UO2(CrO4) (space group #12) by ML-r²SCAN+rVV10 -> estimated band gap 2.20 eV
Ga5P3Se2S (space group #25) by ML-TASK -> estimated band gap 2.28 eV
HfCo6As4 (20-21) surface (space group #187) by ML-RPBE -> adsorption energy of H by RPBE -0.83 eV
Y3In2Te6 (0001) surface (space group #166) by ML-r²SCAN -> work function 5.53 eV